Predictions of a model fitted to DFT for real and hypothetical materials:

| crystal | space group | method | bulk resistivity at room temperature [uOhm cm] |
|---|---|---|---|
| Cs1 Ni6 Pd9 S2 | P-3 | ML-r2SCAN | 45.0 |
| LaGe | Cmcm | ML-r2SCAN | 61 |
| Mn3 N1 | P-6m2 | ML-PBEsol+SOC | 68 |
| Au2 Dy1 Si2 | I4/mmm | ML-r2SCAN | 17.5 |
| C4 Ta1 V3 | Pm-3m | ML-r2SCAN | 40.7 |
| C4 Cu1 Hf4 Ti2 | Cmcm | ML-PBEsol | 38.1 |
| Al2 Mo3 | P4/m | ML-PBEsol+SOC | 37.2 |
| Ba4Sr8Te30Ru9 | R3m | ML-r2SCAN | 225 |
| Ge1 Ni1 Tb1 | Pnma | ML-r2SCAN | 46 |
| Se2 Ti9 | Pbam | ML-r2SCAN | 234 |
| Fe2 Os6 P3 Pt1 | P-3m1 | ML-r2SCAN | 38.0 |
| ZrNb2C2 | R-3m | ML-r2SCAN | 17.9 |